Surrogate-model predictions

1. 4H-SiC, Cl at an interstitial site next to N at an interstitial site: ML-predicted DFT-HSE06 association energy for Cl_i^+1 + N_i^-1 -> (Cl_i–N_i)^0 (energy released on pairing) 2.22 eV
2. monoclinic HfO2 (space group #14), Be replacing Hf next to H at an interstitial site: estimated DFT-HSE06 (remark: shallow levels aren't counted) transition level ε(-1/-3) measured down from the CBM 0.87 eV